Properties predicted by machine learning for possibly hypothetical materials (not simulated directly).

According to ML-r²SCAN+U, CaNiIrO6 in P312 has a m*h,∥c of 16.7 mₑ.
At the ML-DFT-r2SCAN level, YMoN3 in Ama2 (300 K) shows a phonon thermal conductivity of 5.5 W/mK.
According to ML-r²SCAN+rVV10 shifted to the HSE06 gap, TlInBr4 in I41/amd has a refractive index n (λ = 589 nm) of 2.02.
According to ML-DFT-r2SCAN, BaIr3Ag2 in P6/mmm has an rms Fermi velocity ⟨v_F²⟩^(1/2) of 3.53 ×10⁵ m/s.